Machine-learning estimates, not calculations

When Fm-3m YH2(111) on I41/a AgTcO4(101) is calculated with ML-r2SCAN+rVV10 (remark: this method failed a lab check: work of separation), the work per unit area to separate the interface into two free surfaces is 3.05 J/m².
When Ti3Al(0001) [P63/mmc] grown on Ti5Al2C3(0001) [R-3m] is calculated with ML-r2SCAN+rVV10, the work per unit area to separate the interface into two free surfaces is 4.24 J/m².
We ran ML-r2SCAN+rVV10 on TaB(001) [Cmcm] grown on ZrH2(101) [I4/mmm] and found that its work per unit area to separate the interface into two free surfaces is 3.34 J/m².
When Co2Si(001) [Pnma] grown on NbAu2(10-10) [P6/mmm] is calculated with ML-r2SCAN+rVV10, the work per unit area to separate the interface into two free surfaces is 4.41 J/m².